These calculated values have been blurred a little, so none is exact

At the approximate HSE06 level, B in place of one Mg atom paired with an extra, interstitial H atom in rock-salt MgO shows a stabilization energy of the pair in B_Mg(+1) + H_i(+1) → B_Mg–H_i(+2) of 1.4 eV.

According to approximate HSE06, one Cu atom in an interstitial position directly beside one Y atom in place of a host Hf atom in monoclinic HfO2 has an energy lowering upon pairing, Y_Hf(-1) + Cu_i(+2) → Y_Hf–Cu_i(+1) of 0.38 eV.